Predictions of a model fitted to DFT for real and hypothetical materials (not simulated directly):

| Crystal | Space group | Theory | Band gap pressure coefficient [meV/GPa] |
|---|---|---|---|
| rhombohedral SnBi$_6$Te$_{10}$ | R-3m | ML-r²SCAN+rVV10 | -132 |
| C16H20CaO12V2 | P-1 | ML-r²SCAN+rVV10 | -70 |
| Li2CdVSe4 | P-42m | ML-r²SCAN+rVV10 | -11 |
| α-Mg$_4$B$_2$S$_6$O$_{25}$ | - | ML-r²SCAN+U | 64 |